Rough figures, taken from calculations and perturbed at random

1. ferroelectric orthorhombic HfO2, F substituting for O immediately neighbouring a single N atom replacing O: approximate HSE06 (+2/+1) level measured from the valence band maximum 1.97 eV